Predictions of a model fitted to DFT (not calculations).

ML-r²SCAN run on GaReO₅ (gallium rhenium oxide) in P2₁2₁2₁ finished: bulk modulus (K) = 26 GPa
ML-r²SCAN run on Dy₄NiH₁₂ (dysprosium nickel hydride) in Im3̄m finished: bulk modulus (K) = 89 GPa
ML-r²SCAN run on Ti-V-Zn compound Ti₂V₂Zn in I4/mmm finished: bulk modulus (K) = 114 GPa
ML-r²SCAN run on Li2Ni2C in P4/mmm finished: bulk modulus (K) = 99 GPa
ML-r²SCAN run on La-Ga compound La₅Ga₃ in P4/ncc finished: bulk modulus (K) = 42 GPa
ML-r2SCAN+rVV10 run on C₁₂H₁₂V₄O₄Zn in P1̄ finished: bulk modulus (K) = 26 GPa
ML-r²SCAN run on Zn₂Cd₄Ga₆S₁₀O₅ in Pm finished: bulk modulus (K) = 58 GPa
ML-r²SCAN run on In-Ir-Sn compound In₆IrSn in Pm3̄ finished: bulk modulus (K) = 66 GPa
ML-r²SCAN run on C₁₁H₁₅N₃O₃ in P2₁ finished: bulk modulus (K) = 12 GPa
ML-r²SCAN run on Te₅Ge₂ in P6₃cm finished: bulk modulus (K) = 22 GPa
ML-r2SCAN+rVV10 run on Ba-Sr-Pt-Ir compound BaSrPtIr in R3m finished: bulk modulus (K) = 24 GPa
ML-r²SCAN run on Ti-Zn-Al compound Ti₃ZnAl₂ in Imma finished: bulk modulus (K) = 116 GPa
ML-r²SCAN run on Sc-Mg-Pt compound Sc₅Mg₄Pt₄ in I4/m finished: bulk modulus (K) = 91 GPa
ML-r2SCAN+U run on InCrO2 in R-3m finished: bulk modulus (K) = 149 GPa
ML-r²SCAN run on CuV2PO6 in C2/c finished: bulk modulus (K) = 87 GPa
ML-r²SCAN run on Zr₃NO₂ in Pmmm finished: bulk modulus (K) = 216 GPa